(1 0 2)-oriented SnSrLi$_{2}$S$_{4}$ surface (space group I-42m), from the bulk band edges
functional: ML-HSE06
VBM depth below vacuum: 6.26 eV

Ba2Bi2Se4O13 (space group C2/c), (20-1) surface, from the bulk band edges
functional: ML-r²SCAN
VBM depth below vacuum: 6.20 eV